Predictions of a model fitted to DFT for real and hypothetical materials (not calculations)

ML-HSE06 predicts that CuMg(SO4)2 (space group P-3) has a predicted E_gap of 3.43 eV.
ML-DD-r2SCANH with spin-orbit coupling gives KCu2MnO4 (space group Ama2) a predicted E_gap of 3.18 eV.
ML-HSE06 predicts that Ba1 In2 Sb4 (space group P21/c, No. 14) has a predicted E_gap of 0.61 eV.
ML-HSE06+D3 gives C1 In11 S36 Y12 (space group Pm, No. 6) a predicted E_gap of 1.06 eV.
ML-HSE06+D3 gives S1 Se4 Sn5 (space group Cmcm, No. 63) a predicted E_gap of 0.24 eV.
ML-HSE06 predicts that As1 O6 Rh1 Ru1 (space group P-31c, No. 163) has a predicted E_gap of 0.96 eV.
ML-HSE06 predicts that Ga1 I1 (space group Fm-3m, No. 225) has a predicted E_gap of 1.69 eV.
ML-HSE06 predicts that PbEr2PtO5 (space group C2/c) (remark: 4f levels left out) has a predicted E_gap of 2.58 eV.
ML-HSE06 gives Au1 Ce1 K1 Se3 (space group Cmcm, No. 63) a predicted E_gap of 1.45 eV.
ML-HSE06 predicts that Bi1 S2 Sn1 (space group R-3m, No. 166) has a predicted E_gap of 0.00 eV.
ML-HSE06 predicts that Ba1 O4 Rb1 Sb1 (space group Pnma, No. 62) has a predicted E_gap of 4.68 eV.
ML-HSE06 gives C10H12Tc4O5S2Zn (space group C2/c, No. 15) a predicted E_gap of 2.84 eV.
ML-HSE06 gives Bi2 Fe1 Ga1 S6 (space group P21/c, No. 14) a predicted E_gap of 1.57 eV.
ML-HSE06 gives MnSO4·4H2O (space group I-4c2, No. 120) a predicted E_gap of 5.74 eV.
ML-HSE06 gives La1 Mo1 S14 Ta3 W3 (space group P63/m, No. 176) a predicted E_gap of 1.48 eV.
ML-HSE06 predicts that Ag1 C8 Cl8 F3 N4 O3 Se1 (space group P-1, No. 2) has a predicted E_gap of 2.81 eV.
ML-HSE06 gives Ba8CdNi7F32 (space group P1) a predicted E_gap of 6.10 eV.
ML-HSE06 gives Ba1 Pd1 Sb1 (space group P63/mmc, No. 194) a predicted E_gap of 0.00 eV.
ML-HSE06 predicts that S2 Sn1 Sr3 Te5 (space group P-1, No. 2) has a predicted E_gap of 0.95 eV.
ML-HSE06 predicts that Co3 Ge2 Si1 Zr3 (space group P-62m, No. 189) has a predicted E_gap of 0.00 eV.
ML-DD-RSH-CAM with spin-orbit coupling predicts that O6 Te2 Ti1 (space group P21/c, No. 14) has a predicted E_gap of 5.07 eV.
ML-HSE06 predicts that Gd1 La1 S3 (space group Pmmn, No. 59) has a predicted E_gap of 1.50 eV.
ML-HSE06 predicts that O7 Sn2 Tl2 (space group Fd-3m, No. 227) has a predicted E_gap of 1.25 eV.
ML-HSE06 predicts that Mn3 O16 P4 Sn1 (space group Pm, No. 6) has a predicted E_gap of 1.36 eV.